Machine-learning estimates, not calculations

| crystal | symmetry | case | method | remark | result |
|---|---|---|---|---|---|
| bulk 2H-WSe2 | - | titanium in place of one tungsten atom beside niobium replacing a tungsten atom | estimated HSE06 | - | complex binding energy, Nb_W(-1) + Ti_W(0) + h⁺ → Nb_W–Ti_W(0) 0.06 eV |
| monoclinic HfO2 | P21/c | first-neighbour pair formed by F on the O sublattice and an extra Cu atom between lattice sites | estimated HSE06 | shallow levels aren't counted | transition level below conduction band (+2/0) 1.2 eV |
| β-Si3N4 | - | B on Si's site next to Ta on Si's site | estimated HSE06 | - | binding energy for E_F pinned at the conduction band's bottom -0.59 eV |
| rutile SnO2 | P42/mnm | nearest-neighbour pair of Na on the Sn sublattice and the In_Sn substitutional defect | ML-estimated HSE06 | - | stabilization energy of the pair in In_Sn(-1) + Na_Sn(-1) → In_Sn–Na_Sn(-2) 0.17 eV |
| germanium | - | C on Ge's site next to interstitial Fe | ML-estimated HSE06 | - | energy lowering upon pairing, C_Ge(0) + Fe_i(+1) → C_Ge–Fe_i(+1) 0.1 eV |
| ZrSiO4 | I41/amd | +2 state of interstitial Ge atoms, zircon-type | ML-HSE06 | - | migration barrier 0.83 eV |
| GaP | F-43m | Mn atom at an interstitial site with charge +1, zinc-blende | ML-estimated HSE06 | - | activation energy for migration 0.55 eV |
| wurtzite GaN | P63mc | Zr in place of one Ga atom beside F at a N site | estimated HSE06 | - | Fermi-level-dependent binding energy at the valence band's top -1.03 eV |
| alpha-quartz SiO2 | P3221 | one Ge atom in place of a host Si atom immediately neighbouring a single Zn atom replacing Si | ML-HSE06 | shallow levels aren't counted | transition level above valence band (-1/-2) 2.82 eV |
| cubic BN | - | single Na interstitial and Mo substituting for B side by side | ML-HSE06 | shallow levels aren't counted | E(0/-1) − E_VBM 5.46 eV |
| 4H-SiC | - | F-on-C substitution and the B-on-C substitution on neighbouring sites | surrogate HSE06 | - | binding energy (positive if they attract) (between neutral defects) 3.26 eV |
| Hf0.5Zr0.5O2 in hafnia's polar orthorhombic form, with Hf and Zr in alternate (001) planes | - | 1NN complex of an extra Na atom between lattice sites with substitutional Mn on the Hf site | ML-estimated HSE06 | - | binding energy (positive if they attract) (Mn_Hf(-3) + Na_i(0) → Mn_Hf–Na_i(-3)) 1.01 eV |